Estimated by a model fitted to DFT

Pt₃Sn(111)/ThO₂(111) (fluorite structure) interface by ML-predicted r²SCAN+rVV10 (remark: this method failed a lab check: a work of adhesion's change between two substrates) → work of separation 1.02 J m-2
TiAl(101)/MoC(101̄0) (tungsten carbide structure) interface by ML-predicted r²SCAN+rVV10 (remark: this method has passed no lab check, and failed one on pairs that react) → work of separation 4.8 J m-2
Pm-3m Ba3SnO(110) on Pnma K2SO4(001) by ML-predicted r²SCAN+rVV10 (remark: this method failed a lab check: work of separation) → work of separation 0.88 J m-2
P63/mmc Ru2B3(10-10) on Fd-3m LaMg2(110) by ML-predicted r²SCAN+rVV10 → work of separation 3.12 J m-2
cubic Cu(111) covered by cubic LiTl(111) by ML-predicted r²SCAN+rVV10 → work of separation 1.84 J m-2
R-3m Bi3Se4(0001) on Cmcm ZrGe2(010) by ML-predicted r²SCAN+rVV10 → work of separation 1.5 J m-2
orthorhombic OsSb₂(010) covered by W(110) [Im3̄m] by ML-predicted r²SCAN+rVV10 (remark: this method failed a lab check: work of separation) → work of separation 3.19 J m-2
I4/mmm Gd2BiO2(001) on R-3m BaTiF6(11-20) by ML-predicted r²SCAN+rVV10 (remark: this method failed a lab check: work of separation) → work of separation 2.07 J m-2
Pm-3m NiAl(111) on P4132 Nb3Al2C(110) by ML-predicted r²SCAN+rVV10 → work of separation 4 J m-2
tetragonal TaP(103) covered by cubic Ta(110) by ML-predicted r²SCAN+rVV10 → work of separation 4.36 J m-2
Ga(010)/B-terminated YB₂(0001) (aluminium diboride structure) interface by ML-predicted r²SCAN+rVV10 (remark: this method has passed no lab check, and failed one on pairs that react) → work of separation 3.22 J m-2
P6/mmm YbSi2(10-11) on P42/mnm Ti2N(111) by ML-predicted r²SCAN+rVV10 → work of separation 2.93 J m-2
tetragonal AgGaTe₂(101) covered by orthorhombic Mo₂C(101) by ML-predicted r²SCAN+rVV10 (remark: this method failed a lab check: work of separation) → work of separation 2.33 J m-2
hexagonal Ru(101̄0) covered by orthorhombic NbB(111) by ML-predicted r²SCAN+rVV10 → work of separation 5.48 J m-2
cubic LaBi(100) covered by tetragonal ZrS(001) by ML-predicted r²SCAN+rVV10 → work of separation 0.54 J m-2
tetragonal Ni₂B(101) covered by cubic CuS₂(110) by ML-predicted r²SCAN+rVV10 → work of separation 2.4 J m-2
Pm-3m ScPd3(100) on P-421c Pd4S(110) by ML-predicted r²SCAN+rVV10 → work of separation 3.99 J m-2
cubic Rb₂TeCl₆(111) covered by hexagonal ScB₂(0001) by ML-predicted r²SCAN+rVV10 (remark: this method failed a lab check: work of separation) → work of separation 2.72 J m-2
hexagonal InGaO₃(0001) covered by cubic TiRu(111) by ML-predicted r²SCAN+rVV10 (remark: this method failed a lab check: work of separation) → work of separation 2.61 J m-2
rhombohedral KDyS₂(101̄1) covered by tetragonal PtS(110) by ML-predicted r²SCAN+rVV10 → work of separation 1 J m-2
P4/mbm Hf3Ge2(110) on F-43m BeSe(110) by ML-predicted r²SCAN+rVV10 (remark: this method failed a lab check: work of separation) → work of separation 1.93 J m-2
Pd(111)/LiCl(110) (rock salt structure) interface by ML-predicted r²SCAN+rVV10 (remark: this method failed a lab check: a work of adhesion's change between two substrates) → work of separation 0.74 J m-2
Pm-3m SrTl(111) on Pm-3m Ti3AlC(111) by ML-predicted r²SCAN+rVV10 → work of separation 2.36 J m-2
cubic RhSi(110) covered by cubic Na(110) by ML-predicted r²SCAN+rVV10 → work of separation 1.56 J m-2
tetragonal TiAl(110) covered by cubic Co(100) by ML-predicted r²SCAN+rVV10 → work of separation 4.38 J m-2
tetragonal Nb₃Si₂(100) covered by hexagonal NbSi₂(0001) by ML-predicted r²SCAN+rVV10 → work of separation 3.7 J m-2
tetragonal CuAl₂(110) covered by cubic Ac(110) by ML-predicted r²SCAN+rVV10 → work of separation 2.22 J m-2
cubic SrCl₂(110) covered by orthorhombic Al₂TiO₅(010) by ML-predicted r²SCAN+rVV10 → work of separation 0.65 J m-2
W(100) [Pm3̄n] covered by hexagonal Dy(101̄0) by ML-predicted r²SCAN+rVV10 → work of separation 3.88 J m-2
P3121 AlPO4(10-10) on P42/mnm ZnF2(101) by ML-predicted r²SCAN+rVV10 → work of separation 1.1 J m-2
6H SiC(0001)B covered by orthorhombic Zn₂SnO₄(011) [spinel (111)] by ML-predicted r²SCAN+rVV10 → work of separation 3.67 J m-2
cubic ScSe(100) covered by cubic TiIr₃(111) by ML-predicted r²SCAN+rVV10 → work of separation 2.49 J m-2